Estimates for ideal, clean interfaces

Crystal	Method	Remark	Work of separation [J m⁻²]
Fm-3m GeTe(100) on P42/mnm NiF2(100)	surrogate r²SCAN+rVV10	-	0.36
FePt(001)/Ca2Ta2O7(100) stack	surrogate r²SCAN+rVV10	this method failed a lab check: work of separation	1.13
Cu3Al(001)/K2Te(111) stack	surrogate r²SCAN+rVV10	this method failed a lab check: work of separation	0.48
ThOSe(001)/RbSmSe2(10-11) stack	surrogate r²SCAN+rVV10	-	0.28